# ML estimates for known or invented materials (not first-principles results)

HgGa₂I₈ in C2/m by ML-r2SCAN + spin-orbit coupling => CB spin-splitting coefficient α 0.0000 eV Å